Estimates, from a fitted model

For each compound: ML-estimated band gap [eV]; ML-estimated bulk modulus B [GPa]
Cl0.94Br0.06 | 3.07, 6.8
Cd3Sc2(OCl4)2 | 4.55, 31.1
MoS8Sr5 | 1.99, 44.1
H2ZnWO5 | 4.11, 57
F3GeIn2 | 2.12, 31.5
Pb0.26Cd0.74I2 (space group P63mc, #186) | 2.86, 16.8
ZrAg3Se4 | 1.32, 39.1
Bi0.2La1.8O3 | 4.09, 119